Rough figures, taken from calculations and perturbed at random

| compound | space group | case | method | remark | result |
|---|---|---|---|---|---|
| tetragonal SrTiO3 | I4/mcm | Al substituting for Ti paired with La replacing a Sr atom | approximate HSE06 | sensitive to the host's soft mode; the perfect host can distort, which the reference lacks | depth of the +2/0 level below the CBM 3 eV |
| rutile GeO2 | - | F on the O sublattice as a nearest neighbour of the As-on-Ge substitution | approximate HSE06 | - | transition level below conduction band (+2/0) 1.1 eV |
| monoclinic HfO2 | - | Sn replacing a Hf atom paired with an O interstitial | approximate HSE06 | the host may rearrange around Sn_Hf–O_i(-4) | distance of the -2/-4 level below the conduction band 1.33 eV |
| hexagonal La2O3 | - | nearest-neighbour configuration of the N_O substitutional defect and the N-on-O substitution | approximate HSE06 | N_O–N_O(+4) may not be converged; a level of N_O–N_O may be missing | CBM-referenced depth of ε(+4/+3) 3.41 eV |
| hafnon, HfSiO4 | - | Al on Si's site next to Al on Si's site | approximate HSE06 | the host may rearrange around Al_Si–Al_Si(+2); the host may rearrange around Al_Si–Al_Si(+1) | E_C − ε(+2/+1) 7.64 eV |
| β-Ga2O3 | - | complex of Al at a Ga site and a Ga vacancy | approximate HSE06 | the host may rearrange around Al_Ga–v_Ga(-2); Al_Ga–v_Ga can rearrange into a lower defect | -2/-3 transition level relative to the CBM (downward) 2.13 eV |
| MgO | Fm-3m | Al on Mg's site next to N on O's site | approximate HSE06 | Al_Mg–N_O(+4) may not be converged | distance of the +4/+2 level below the conduction band 6.1 eV |
| cubic Sc2O3 | Ia-3 | Mg_Sc-Si_Sc complex | approximate HSE06 | - | 0/-2 level below the conduction band minimum 0.65 eV |